Values estimated by a neural network for possibly hypothetical materials (not simulated directly)

NbLaCa2O6 in Pc, substitutional Mn impurity at the Ca site (MnCa), defect formation energy minimized over growth conditions by ML-r2SCAN with HSE06 band edges (remark: further charges may be stable) -> E_form (E_F at midgap) -0.04 eV
In4Ba3O9(0001) in R32 by ML-r2SCAN -> γ_surf 1.10 J m⁻²